Estimated by a model fitted to DFT

VTc (111) covered by Mo (100) by estimated r²SCAN+rVV10 → work of separation 5.2 J/m²